Estimates for ideal, clean interfaces

TaC(110) covered by Ir(111); surrogate r2SCAN+rVV10 (remark: this method has passed no lab check, and failed one on pairs that react); ideal work of separation (W$_{sep}$) 5.2 J/m^2
cubic SrTl(110)/tetragonal TiAl(110); surrogate r2SCAN+rVV10; separation work 1.6 J/m^2